Properties predicted by machine learning for known or invented materials (not first-principles results)

[ML-r2SCAN+rVV10] orthorhombic Cs3Tb11Te18 in Imm2, No. 44: electron effective mass = 0.46 electron masses